formula, space group, method, result
MnAlF₃, "R3m, #160", ML-HSE06, predicted band gap 2.79 eV
K₃Ta(O₂)₄, "I4̄2m, #121", ML-r²SCAN+rVV10, shear modulus 20.1 GPa